Machine-learning estimates, not calculations

According to estimated DFT-HSE06, an interstitial Li atom next to a Sb substitutional in Ge has a binding energy (positive means attraction) for (Sb_Ge-Li_i)^2+ formed from Sb_Ge^+ + Li_i^+ of -0.3 eV. According to surrogate DFT-HSE06, a Sc dopant on a Si site next to an O dopant on a C site in 4H-SiC has a binding energy (positive means attraction) for (O_C-Sc_Si)^- formed from O_C^0 + Sc_Si^- of 1.57 eV.